Machine-learning estimates for real and hypothetical materials (not calculations).

ML-r2SCAN+rVV10 with HSE06 band edges run on Fm-3m LiF(100) on Fm-3m NaBr(100) finished: VBO (LiF − NaBr) = -3.1 eV
ML-r2SCAN run on amorphous Ir55Cu32Hf13 (remark: a learned potential made the glass; the modulus is about 15% above a fully relaxed glass's) finished: Young's modulus (Y) = 148 GPa
ML-r2SCAN run on Ta2NiSi2 (Fm-3m) finished: predicted band-gap energy = 0.0 eV
ML-r2SCAN run on Hf5MoZn4 (P4/mmm), (201) slab finished: surface energy per unit area = 2.1 J m⁻²
ML-r2SCAN run on amorphous SiO2/HfO2 with an oxide layer of 75% Ac and 25% C (remark: a learned potential made the glass; this method failed a lab check; the HfO2 is largely crystalline) finished: threshold voltage shift = -0.62 V
ML-r2SCAN run on AlTi2Pt3 (P-3m1), (01-12) slab finished: surface energy per unit area = 1.6 J m⁻²
ML-r2SCAN+rVV10 run on La (R-3m), dilute Mn solute finished: ΔH_sol (elemental solute reference) = 0.7 eV
ML-r2SCAN+rVV10 run on zirconium silicon selenide/tin selenide monolayer contact finished: unrelaxed separation energy per unit area = 0.4 J m⁻²
ML-HSE06 + spin-orbit coupling run on junction between In0.5Al0.3125Ga0.1875As and In0.4375Al0.5625As on GaAs(001) (remark: this method failed a lab check) finished: VBO (In0.5Al0.3125Ga0.1875As − In0.4375Al0.5625As) = 0.2 eV
ML-r2SCAN run on Ga6SnIr2Pd10Pt5 (Immm) finished: bare plasma frequency ω_pl = 3.4 eV
ML-r2SCAN run on BaCa7Sn6Au2 (P4/mmm), (201) slab finished: surface energy per unit area = 0.7 J m⁻²
ML-r2SCAN+rVV10 run on Fm-3m Ni(100) on P2/c ScTaO4(110) (remark: this method failed a lab check) finished: work of separation per unit area = 1.5 J m⁻²
an ML model of a dielectric-dependent hybrid + spin-orbit coupling run on junction between sodium antimonate and lanthanum gallate on LSAT(001) (remark: this method failed a lab check) finished: VBO (NaSbO3 − LaGaO3) = -0.8 eV
ML-r2SCAN run on La8ReZn7N8 (Cm) finished: shear modulus G = 37 GPa
ML-HSE06 run on K4VF6 (R-3c) finished: predicted band-gap energy = 3.2 eV
ML-r2SCAN+rVV10 with HSE06 band edges run on silicon nitride (10-10) (P31c) with a lead(111) (Fm-3m) overlayer (remark: this method failed a lab check) finished: Schottky barrier Φ_n = 4.2 eV
ML-r2SCAN run on K24La7TiSb16O48 (C2/m) finished: formation energy from the elements = -2.1 eV/atom
ML-HSE06 with spin-orbit coupling where it matters, averaged at 300 K, over all directions run on Ba2Sr3Ca4B3N9 (P4/nmm) finished: ⟨m_h*⟩ (HSE06) = 1.3 m_e
ML-r2SCAN run on Y2MnZnMo (P4/mmm) finished: bare plasma frequency ω_pl = 3.3 eV
ML-r2SCAN+U and HSE06 run on Ba2Sr3Fe2CoO10 (Pc) finished: ε_s = 21
ML-r2SCAN+rVV10 run on K2TlRuCl6 (P-1) finished: average electron effective mass = 7 m_e
ML-r2SCAN+rVV10 run on Be9Sb4As2 (C2/m), (20-1) slab finished: IP = 4.4 eV
ML-r2SCAN+rVV10 run on silver(001) deposited on hafnium carbide (110) (remark: this method failed a lab check) finished: interface separation energy = 2.5 J m⁻²
ML-r2SCAN run on Sr2TaAl6NiPd8 (R-3m) finished: bulk modulus B_0 = 93 GPa